# Output of a DFT surrogate for possibly hypothetical materials (not calculations)

When C15H16LuN3O3S [P-1] is calculated with ML-r²SCAN+rVV10, the shear modulus of elasticity is 6.9 GPa.
When the (114) surface of K2Cu4Fe2S5 [I4/mmm] is calculated with ML-r²SCAN+rVV10, the work function Φ is 4.02 eV.
We ran ML-r²SCAN and r²SCAN+rVV10 on Ba₂LaInTe₄ (barium lanthanum indium telluride) [P2/m, monoclinic] and found that its ε_inf is 7.92.
We ran ML-r²SCAN+rVV10 on KAlS₂ (potassium aluminum sulfide) [I4/mcm, tetragonal] (remark: without LO-TO splitting) and found that its highest Γ-point phonon frequency is 497 cm^-1.
We ran ML-r²SCAN+rVV10 with HSE06 band edges on La (111)/B-type pentoxide-structured Nb₂O₅ (111) and found that its φ_Bn is 0.29 eV.
We ran ML-r²SCAN on Ca₂SiO₄ (dicalcium silicate) [P2₁2₁2₁, orthorhombic] and found that its low-frequency dielectric constant is 9.3.
We ran ML-r²SCAN+rVV10 on Ba₂SiPo₂S₂ [P2₁/m, monoclinic] (temperature: 300) and found that its κ_L (avg., isotopically pure, 300 K, r2SCAN-BTE) is 1.06 W/mK.
We ran an ML model of a dielectric-dependent hybrid + SOC on the SrZr₀.₂₅Hf₀.₇₅O₃/BaHf₀.₂₅Ti₀.₇₅O₃ heterojunction, pseudomorphic on KTaO₃(001) (remark: this method failed a lab check) and found that its E_v(SrZr₀.₂₅Hf₀.₇₅O₃) - E_v(BaHf₀.₂₅Ti₀.₇₅O₃) is -0.53 eV.
We ran an ML model of a learned potential on glassy SiO₂-MgO-La₂O₃ (44.3 mol% MgO and 8.1 mol% La₂O₃, balance SiO₂) and found that its density is 3.38 g/cc.
When Ni₃In₂Se₆ (nickel indium selenide) [R3̄m, rhombohedral] (temperature: 300) is calculated with ML-r²SCAN+rVV10, the κ_L (avg., isotopically pure, 300 K, r2SCAN-BTE) is 3.6 W/mK.
We ran ML-r²SCAN on Ba₄Zn₄Ge₁₉ (barium zinc germanide) [R3c, rhombohedral] and found that its low-frequency dielectric constant is 30.5.
We ran ML-r²SCAN+rVV10 on Ca2YMg2 [P63/mmc] and found that its shear modulus of elasticity is 15.6 GPa.